These calculated values have been blurred a little, so none is exact.

The segregation energy (from the interior of Si) that approximate r2SCAN meta-GGA assigns to F as an interstitial at the interface of Si0.5Ge0.5 on Si(111) (0.65×10¹⁴ per cm²) (remark: the alloy is an ordered stand-in) is 0.0 eV.
The approximate r2SCAN meta-GGA data give the segregation energy (from the interior of Si) for a substitutional Zn impurity (Ge or Si site) at the Si0.5Ge0.5-on-Si(110) interface (0.6 × 10¹⁴ atoms per square centimeter) (remark: the alloy is an ordered stand-in) as about -0.52 eV.
The table lists the approximate r2SCAN meta-GGA segregation energy (from the interior of GaAs) for the Sn-for-Al or Sn-for-Ga substitution at the heterointerface of AlAs on (001)-oriented GaAs (0.78 × 10¹⁴ atoms per square centimeter) as 0.05 eV.
The segregation energy (from the interior of In0.5Ga0.5As) that approximate r2SCAN meta-GGA assigns to the Zn-for-Ga or Zn-for-In substitution at the heterointerface of In0.5Ga0.5As on (001)-oriented InP (1.43 × 10¹⁴ atoms per square centimeter) is 0.0 eV.
For a substitutional Ga impurity (Ge or Si site) at the Si0.5Ge0.5-on-Si(110) interface (1.19 × 10¹⁴ atoms per square centimeter) (remark: the alloy is an ordered stand-in), the approximate r2SCAN meta-GGA segregation energy (from the interior of Si0.5Ge0.5) is about 0.00 eV.
We report the approximate HSE06 hybrid DFT segregation energy (from the interior of Si0.5Ge0.5) for a substitutional Pb impurity (Ge or Si site) at the Si0.5Ge0.5-on-Si(111) interface (1.95 × 10¹⁴ atoms per square centimeter) (remark: the alloy is an ordered stand-in) as about -0.06 eV.
In the approximate HSE06 hybrid DFT description of N in place of Ge or Si at the interface of Si0.5Ge0.5 on Si(001) (1.69×10¹⁴ per cm²) (remark: another sort of site lies lower; the alloy is an ordered stand-in), the segregation energy (from the interior of Si) is about -0.16 eV.
For a system consisting of Se in place of P at the interface of In0.5Al0.5P on In0.5Ga0.5P(001) (1.55×10¹⁴ per cm²), the approximate r2SCAN meta-GGA segregation energy (from the interior of In0.5Ga0.5P) is 0.07 eV.
With approximate HSE06 hybrid DFT, the segregation energy (from the interior of AlN) for the chlorine interstitial at the interface between AlN and the GaN(0001) substrate (2.85 × 10¹⁴ atoms per square centimeter) is about -0.4 eV.
This section concerns phosphorus substituted for antimony at the interface of InAs grown on GaSb(001) (1.33 × 10¹⁴ atoms per square centimeter), whose segregation energy (from the interior of GaSb) in approximate r2SCAN meta-GGA is about -0.1 eV.
For a substitutional Zn impurity (Ge or Si site) at the Si0.5Ge0.5-on-Si(001) interface (1.69 × 10¹⁴ atoms per square centimeter) (remark: the alloy is an ordered stand-in), the approximate HSE06 hybrid DFT segregation energy (from the interior of Si0.5Ge0.5) is about 0.07 eV.
Q: What is the approximate r2SCAN meta-GGA segregation energy (from the interior of Ge) for Sb in place of Ge or Si at the interface of Ge on Si(001) (0.84×10¹⁴ per cm²)? A: about -0.1 eV.
Q: What is the approximate r2SCAN meta-GGA segregation energy (from the interior of Si) for Be in place of Ge or Si at the interface of Si0.5Ge0.5 on Si(110) (0.6×10¹⁴ per cm²) (remark: the alloy is an ordered stand-in)? A: about -0.61 eV.
The short answer is that the approximate HSE06 hybrid DFT segregation energy (from the interior of Si0.5Ge0.5) for Na as an interstitial at the interface of Si0.5Ge0.5 on Si(111) (1.95×10¹⁴ per cm²) (remark: the alloy is an ordered stand-in) is -0.08 eV.
What does approximate r2SCAN meta-GGA give for the segregation energy (from the interior of Si0.5Ge0.5) of interfacial F_i in Si0.5Ge0.5/Si(110) (1.19 × 10¹⁴ atoms per square centimeter) (remark: the alloy is an ordered stand-in)? 0.04 eV.
The approximate HSE06 hybrid DFT data give the segregation energy (from the interior of Si0.5Ge0.5) for interfacial O_i in Si0.5Ge0.5/Si(111) (1.95 × 10¹⁴ atoms per square centimeter) (remark: the alloy is an ordered stand-in) as 0.09 eV.
The approximate r2SCAN meta-GGA value of the segregation energy (from the interior of Si0.75Ge0.25) for a substitutional S impurity (Ge or Si site) at the Si0.75Ge0.25-on-Si(001) interface (1.69 × 10¹⁴ atoms per square centimeter) (remark: the alloy is an ordered stand-in) is 0.0 eV.
